ML estimates (not simulated directly):

manganese(II) metaphosphate (MnP2O6) (C2/c)
functional: ML-r2SCAN+U
remark: without LO-TO splitting
highest zone-center phonon: 1291 cm⁻¹

lutetium aluminum oxide Lu2Al6O13 (Pnma)
functional: ML-r²SCAN
remark: without LO-TO splitting
highest zone-center phonon: 930 cm⁻¹